Machine-learning estimates, not calculations

ML-predicted r2SCAN+rVV10 gives Pm-3n W(110)/Pm-3m SrMg(110) a work of separation (WoS) of 2.46 J/m^2.
ML-predicted r2SCAN+rVV10 gives P6₃mc MoN(10-10)/Pnma ZrPtGe(100) a work of separation (WoS) of 3.94 J/m^2.
ML-predicted r2SCAN+rVV10 predicts that I-4 Zr₃Te(100)/P6₃/mmc Ti(10-11) has a work of separation (WoS) of 3.36 J/m^2.
ML-predicted r2SCAN+rVV10 gives I4/mmm In(101)/Im-3m Fe(110) a work of separation (WoS) of 2.46 J/m^2.
ML-predicted r2SCAN+rVV10 gives Pnnm CuSe2(010) on Pna21 CdP2(100) (remark: this method failed a lab check: work of separation) a work of separation (WoS) of 0.67 J/m^2.
ML-predicted r2SCAN+rVV10 predicts that I4/mcm Co2B(110) on Pbcn W2C(101) has a work of separation (WoS) of 5.12 J/m^2.
ML-predicted r2SCAN+rVV10 gives Sn(100) in contact with Ti-terminated TiB₂(0001) (remark: this method has passed no lab check, and failed one on pairs that react) an interfacial cleavage energy of 3.61 J/m^2.
ML-predicted r2SCAN+rVV10 gives C2/m TaSb₂(20-1)/P2₁2₁2₁ Ag₂SiO₃(011) (remark: this method failed a lab check: work of separation) a work of separation (WoS) of 1.29 J/m^2.
ML-predicted r2SCAN+rVV10 predicts that Fm-3m Co₂FeAl(111)/P-31m SrSb₂O₆(11-20) (remark: this method failed a lab check: work of separation) has a work of separation (WoS) of 2.58 J/m^2.
ML-predicted r2SCAN+rVV10 predicts that I4/mmm ZrAl₃(101)/R-3m RbHoS₂(10-14) (remark: this method failed a lab check: work of separation) has a work of separation (WoS) of 1.05 J/m^2.
ML-predicted r2SCAN+rVV10 gives Pnma Ir₃Si₄(100)/P4/mmm TiAl(101) a work of separation (WoS) of 3.49 J/m^2.
ML-predicted r2SCAN+rVV10 gives P4/nmm Ta2Se(001) on Pm-3n Nb3Pt(100) a work of separation (WoS) of 1.76 J/m^2.
ML-predicted r2SCAN+rVV10 predicts that P63/mmc CuS(0001) on C2/m TaAs2(20-1) has a work of separation (WoS) of 1.13 J/m^2.
ML-predicted r2SCAN+rVV10 gives Fm-3m Ag(100)/Pnnm RuP₂(001) (remark: this method failed a lab check: work of separation) a work of separation (WoS) of 2.02 J/m^2.
ML-predicted r2SCAN+rVV10 gives Pm-3m NiAl(110)/I4₁/amd WB(001) a work of separation (WoS) of 3.89 J/m^2.
ML-predicted r2SCAN+rVV10 predicts that Re(0001) in contact with MgTiO₃(0001) (remark: this method failed a lab check: a work of adhesion's change between two substrates) has an interfacial cleavage energy of 0.94 J/m^2.
ML-predicted r2SCAN+rVV10 gives P4/mmm SrNb4O6(001) on P42/mnm TaO2(110) a work of separation (WoS) of 1.49 J/m^2.
ML-predicted r2SCAN+rVV10 gives Pnma ZrGe(001)/P-6m2 WC(10-11) a work of separation (WoS) of 3.48 J/m^2.
ML-predicted r2SCAN+rVV10 gives P6₃/mmc Tm(10-11)/P2₁/m Pt₆Si₅(001) a work of separation (WoS) of 4.27 J/m^2.
ML-predicted r2SCAN+rVV10 gives Fm-3m ThGe(100)/Im-3m Fe(110) a work of separation (WoS) of 3.12 J/m^2.
ML-predicted r2SCAN+rVV10 predicts that Fddd TiGe2(010) on Pnma BaI2(001) (remark: this method failed a lab check: work of separation) has a work of separation (WoS) of 0.62 J/m^2.
ML-predicted r2SCAN+rVV10 predicts that P4/mmm CoPt(101)/Fd-3m LaRh₂(111) has a work of separation (WoS) of 3.22 J/m^2.
ML-predicted r2SCAN+rVV10 gives I4/mmm Pt2Si(101) on Cmcm YGe(010) a work of separation (WoS) of 2.63 J/m^2.
ML-predicted r2SCAN+rVV10 gives I4/mmm TiGa₃(001)/Fm-3m Mg₂Ge(111) (remark: this method failed a lab check: work of separation) a work of separation (WoS) of 1.52 J/m^2.